ML estimates for known or invented materials.

## largely disordered Ba3Nb on amorphous HfSiO4 with 4.5 O/nm² between them
ML-DFT (r2SCAN) results
remark: a learned potential made the glass; this method failed a lab check
WF_eff: 3.49 eV

## CuCdHgTe3 (space group #12)
ML-r²SCAN+rVV10 results
shear elastic modulus: 10.2 GPa

## amorphous Bi43Te35Se22
ML-r²SCAN+rVV10 results
remark: a learned potential made the glass
E-modulus: 23.9 GPa

## amorphous Ta8Se45S47
ML-r²SCAN+rVV10 results
remark: a learned potential made the glass
E-modulus: 13.1 GPa

## HfW4O (space group #187), (10-11) facet
ML-r²SCAN+rVV10 results
E_surf: 3.10 J/m^2

## Mo(110) [Im-3m]/BaS3(001) [P-421m]
ML-r²SCAN+rVV10 with HSE06 band edges results
remark: this method failed a lab check
n-type Schottky barrier: 0.94 eV

## film of BN(0001) [P63/mmc] on WN(10-10) [P-6m2]
ML-r²SCAN+rVV10 results
remark: this method failed a lab check
work of interfacial separation: 0.42 J/m^2

## NaF(100) [Fm-3m]/BaZnO2(01-12) [P3121] heterointerface
ML-r²SCAN+rVV10 with HSE06 band edges results
VBO (film − the substrate): -3.35 eV

## ThCoGa (space group #69)
ML-DFT (r2SCAN) results
bulk modulus B0: 105 GPa

## Sc3C (space group P42/n), neutral Sc vacancy, Sc-rich
ML-DFT (r2SCAN) results
defect formation enthalpy ΔHf: 3.03 eV

## In(101) in contact with rock salt-type BaO(110)
ML-r²SCAN+rVV10 with HSE06 band edges results
n-type Schottky barrier: 0.39 eV

## La2Mg3Al (space group R-3m)
ML-DFT (r2SCAN) results
plasma energy: 3.37 eV